# ML estimates for known or invented materials

Formula & Space group & Case & Method & Remark & Result \\
\hline
Ca$_4$Cu & C2/m, monoclinic & Ca/Cu site exchange, charge: 0 & ML-r²SCAN & - & energy to exchange two nearby atoms 1.53 eV \\
β-Al0.75In0.25GaO3/β-Al1.25Ga0.75O3 on β-AlGaO3(010) & - & - & an ML model of a dielectric-dependent hybrid + spin-orbit coupling & this method failed a lab check & electron barrier from the first layer into the second 0.89 eV \\